According to ML-r2SCAN, HfTiPt6 in P63/mmc has a minimum Drude plasma frequency over polarization directions of 1.8 eV.
According to ML-r2SCAN, In2CoCr in P63/mmc, No. 194 has a D_calc of 7.8 g/cm³.
At the ML-r2SCAN level, Ti6InBi in P4/mmm shows an elastic stiffness constant C66 of 77 GPa.
At the ML-r²SCAN+U level, SrCo12O19 in P63/mmc shows an elastic stiffness constant C12 of 149 GPa.